According to ML-r²SCAN, Cu3Lu [Pmc2_1, no. 26] has a bulk modulus B of 110 GPa.
According to ML-r2SCAN+U, Ti3Ge9Mo2O24 [P4/ncc, no. 130] has a bulk modulus B of 144 GPa.
At the ML-r²SCAN level, Al2InSc3 [Pm, no. 6] shows a bulk modulus B of 77 GPa.
According to ML-r²SCAN, Mg5GaAl4 [P4/mmm] has a bulk modulus B of 58 GPa.
According to ML-r²SCAN, Ca2Ni3GaGe4 [P-4m2] has a bulk modulus B of 99 GPa.
According to ML-r²SCAN, PtPdMg2 [P4/mmm, no. 123] has a bulk modulus B of 120 GPa.
According to ML-r²SCAN, Lu7ThV5Re2ScSi32 [Pm] has a bulk modulus B of 125 GPa.
According to ML-r2SCAN+rVV10, Si2H5N4I [P2_1, no. 4] has a bulk modulus B of 21.5 GPa.
According to ML-r2SCAN+rVV10, BiCrTiAsO10 [P-1, no. 2] has a bulk modulus B of 52 GPa.
At the ML-r²SCAN level, InPd4Sc3 [P4/mmm, no. 123] shows a bulk modulus B of 125 GPa.
According to ML-r²SCAN, As2O5 [Fdd2, no. 43] has a bulk modulus B of 43.8 GPa.
According to ML-r²SCAN, Pt2Pd4Mg2B [I4/mmm, no. 139] has a bulk modulus B of 166 GPa.
At the ML-r²SCAN level, CoLa2Sb [P2_1/m, no. 11] shows a bulk modulus B of 51.6 GPa.
According to ML-r²SCAN, ZrTbN2 [R-3m, no. 166] has a bulk modulus B of 218 GPa.
According to ML-r²SCAN, Sn2MnLu2 [C2/m, no. 12] has a bulk modulus B of 72 GPa.
According to ML-r2SCAN+U, Li24GeCa3Cl32 [I4/mmm, no. 139] has a bulk modulus B of 32.6 GPa.